Surrogate-model predictions (not first-principles results):

Cu1 O2 Zn1 (Cmmm, No. 65); ML-r²SCAN+U; estimated band gap 1.03 eV
As1 B1 Cu1 O5 (C2/c, No. 15); ML-r²SCAN; hole mass 6.9 m_e